Neural-network predictions for possibly hypothetical materials (not calculations)

triclinic RbLi2Nd3Te6(0 1 0) [P-1]; ML-r2SCAN+rVV10 (remark: 4f levels left out); ionization potential: 4.45 eV
RbTbSe2 [R-3m], (0001) surface; ML-r2SCAN+rVV10 (remark: 4f levels left out); ionization potential: 1.79 eV
cubic Bi3B4Br5(2 1 1) [P23]; ML-r2SCAN+rVV10; ionization potential: 5.83 eV
monoclinic Sc2O(O2)2(0 0 1) [C2/m]; ML-DFT-r2SCAN; ionization potential: 6.91 eV
monoclinic RhI3(1 0 0) [C2/m]; ML-r2SCAN+D4; ionization potential: 5.82 eV
B3 MgO(1 1 0); ML-DFT-r2SCAN; ionization potential: 5.77 eV
triclinic Lu2B4O9(0 0 1) [P-1]; ML-r2SCAN+U; ionization potential: 6.88 eV
orthorhombic HfSi2O6(0 1 0) [Ima2]; ML-DFT-r2SCAN; ionization potential: 8.07 eV
CuSbS2 [Cc], (111) surface; ML-r2SCAN+rVV10; ionization potential: 4.91 eV
TlSmMo2O8 [P4/nnc], (201) surface; ML-DFT-r2SCAN (remark: 4f levels left out); ionization potential: 7.13 eV
orthorhombic Cs4GaAlBi4(1 0 0) [Pnma]; ML-DFT-r2SCAN; ionization potential: 2.73 eV
tetragonal Gd2Bi4O9(1 3 0) [I4/m]; ML-DFT-r2SCAN; ionization potential: 4.66 eV
tetragonal BaCuVS4(1 0 0) [I-4]; ML-DFT-r2SCAN; ionization potential: 5.57 eV
rhombohedral ordered CdTe0.5S0.5(11-20) [R3m]; ML-r2SCAN+rVV10; ionization potential: 5.61 eV
monoclinic PbAs2Te4(1 0 0) [C2/c]; ML-r2SCAN+rVV10; ionization potential: 4.88 eV
monoclinic Tl2Sc2TeS6(0 0 1) [C2/m]; ML-r2SCAN+rVV10; ionization potential: 4.74 eV
monoclinic Ba2PaSb3(1 0 -1) [C2/m]; ML-r2SCAN+rVV10; ionization potential: 3.94 eV
rhombohedral Sr6CdHf(YO3)6(11-20) [R-3]; ML-DFT-r2SCAN; ionization potential: 4.01 eV
monoclinic K5Ti2F13(1 3 -1) [Cm]; ML-DFT-r2SCAN; ionization potential: 7.61 eV
tetragonal BaBi3O4SCl(0 0 1) [P4/nmm]; ML-DFT-r2SCAN; ionization potential: 5.31 eV
triclinic Cs2W2O7(1 0 -2) [P-1]; ML-DFT-r2SCAN; ionization potential: 6.21 eV
rhombohedral MnZrF6(2-1-16) [R-3]; ML-r2SCAN+rVV10; ionization potential: 6.93 eV
AcAlO3 [Pnma], (121) surface; ML-DFT-r2SCAN; ionization potential: 6.25 eV
cubic RaTiO3(2 1 1) [Pm-3m]; ML-r2SCAN+rVV10; ionization potential: 5.92 eV